Calculated results with some random noise added

Within approximate HSE06, Nb on Zr's site next to a vacancy of Zr in monoclinic ZrO2 in P21/c (remark: v_Zr can rearrange into a lower defect) is found to have a pairing energy for (Nb_{Zr}–V_{Zr})[4-] formed from Nb_{Zr}[0] + V_{Zr}[4-] (positive = bound) of 0.09 eV.

Within approximate HSE06, B on Si's site next to B on Si's site in 3C-SiC in F-43m is found to have a pairing energy for (B_{Si}–B_{Si})[2-] formed from B_{Si}[-] + B_{Si}[-] (positive = bound) of -0.48 eV.

Within approximate HSE06, Cl on O's site next to F on O's site in wurtzite ZnO in P63mc is found to have a pairing energy for (Cl_{O}–F_{O})[2+] formed from Cl_{O}[+] + F_{O}[+] (positive = bound) of -0.17 eV.

An Al_{Si}-C_{Si} pair in c-silicon was studied in approximate HSE06, where its pairing energy for (Al_{Si}–C_{Si})[-] formed from Al_{Si}[-] + C_{Si}[0] (positive = bound) equals 0.56 eV.

Within approximate HSE06, a F_{O}-N_{O} pair in monoclinic IGZO in P2/m (an ordered alloy) is found to have a pairing energy for (F_{O}–N_{O})[0] formed from F_{O}[+] + N_{O}[-] (positive = bound) of 0.91 eV.

C on O's site next to W on Hf's site in monoclinic HfO2 in P21/c was studied in approximate HSE06 (remark: the host may rearrange around C_O–W_Hf(+4); C_O–W_Hf can rearrange into a lower defect), where its pairing energy for (C_{O}–W_{Hf})[4+] formed from C_{O}[3+] + W_{Hf}[+] (positive = bound) equals 0.11 eV.

Al on Ga's site next to interstitial Be in wurtzite GaN in P63mc was studied in approximate HSE06, where its pairing energy for Fermi energy at the valence band edge (positive = bound) equals 0.53 eV.

Ga on In's site next to interstitial O in bixbyite In2O3 in Ia-3 was studied in approximate HSE06, where its pairing energy for Fermi energy at mid-gap (positive = bound) equals 0.56 eV.